Estimated by a model fitted to DFT

CaZnF4(112) (I4_1/a) covered by Sb2Te2Se(0001) (R-3m) / ML-r2SCAN+rVV10 / work of separation 0.27 J/m²
ZrSiO4(100) (I4_1/amd) covered by GeO2(100) (P4_2/mnm) / ML-r2SCAN+rVV10 / work of separation 0.6 J/m²
Ta(110) on ZrC(001) (rock salt structure) / ML-r2SCAN+rVV10 (remark: this method has passed no lab check, and failed one on pairs that react) / work of separation 3.53 J/m²
Mo(100) (Im-3m) covered by CuS(0001) (P6_3/mmc) / ML-r2SCAN+rVV10 / work of separation 3.9 J/m²